Predictions of a model fitted to DFT for real and hypothetical materials.

| formula | symmetry | theory | remark | result |
|---|---|---|---|---|
| Mg13Ca4VO18 | C2/m | ML-r2SCAN+U | - | bulk modulus B 150 GPa |
| BeAlPTe | R3m | ML-r²SCAN | - | ε_inf 7.40 |
| BaZr(PO4)2 | P-3 | ML-r2SCAN+U | - | formation energy from the elements -3.13 eV atom⁻¹ |
| In0.25Al0.4375Ga0.3125As0.5P0.5/ZnxCd1−xS (x = 0.5) on GaAs(001) | - | ML-HSE06 + spin-orbit coupling | this method failed a lab check | conduction band discontinuity ΔEc (positive if higher in Zn0.5Cd0.5S) -0.56 eV |
| InxGa1−xAs (x = 0.125)/Si1−xPdx (x = 0.90625) on Si(001) | - | ML-HSE06 + spin-orbit coupling | this method failed a lab check | conduction band discontinuity ΔEc (positive if higher in Si0.09375Pd0.90625) -0.21 eV |
| MgPt6Ga | P4/mmm | ML-r²SCAN | - | bulk modulus B 224 GPa |
| Fm-3m AgCl(110) on R-3m LaCuO2(01-12) | - | ML-r2SCAN+rVV10 with HSE06 band edges | - | valence band discontinuity ΔEv (positive if higher in AgCl) -0.37 eV |
| Li8N2S | I41md | ML-r²SCAN | - | electron effective mass 0.43 m₀ |
| ErCu3S3 | P3m1 | ML-r²SCAN | 4f levels left out | estimated bandgap energy 1.41 eV |
| Mg3Cu13 | Amm2 | ML-r²SCAN | - | estimated bandgap energy 0.00 eV |
| Pd3Sn2Ge | P21/c | ML-r²SCAN | - | ωp 4.65 eV |
| Ti(0001)/SiO2(100) (rutile type) | - | ML-r2SCAN+rVV10 with HSE06 band edges | - | Schottky barrier height for electrons 2.87 eV |